Predictions of a model fitted to DFT for possibly hypothetical materials

With ML-HSE06+D3, we obtain for tetragonal TlIn7P8S32 (P-4) an estimated E_gap of 2.7 eV.